A fitted model's guesses (not calculations)

- SrAu2O4 [I4_1/a], N replacing O (NO): ML-r²SCAN with HSE06 band edges (remark: further charges may be stable) (1+/0) charge transition level above the VBM 0.4 eV